A fitted model's guesses for materials that may not exist (not calculations):

Calculations on triclinic C10Cl11NO2Se (P-1, No. 2) with ML-r²SCAN+rVV10 yield a mean electron mass of 6.0 electron masses.
Calculations on monoclinic Au6ZnSb(001) (C2/m, No. 12) with ML-DFT (r2SCAN) yield a surface energy of 0.55 J/m².
With ML-r²SCAN+rVV10 with HSE06 band edges, we obtain for B1 KF(100)/HfO2(100) (P4_2/mnm) a valence offset (film less substrate) of -1.50 eV.
Calculations on the InxGa1−xAs (x = 0.875)/AlxGa1−xAs (x = 0.875) heterojunction, strained to InP (001) with ML-HSE06 with spin–orbit coupling (remark: this method failed a lab check) yield a hole barrier from the first layer into the second of 0.42 eV.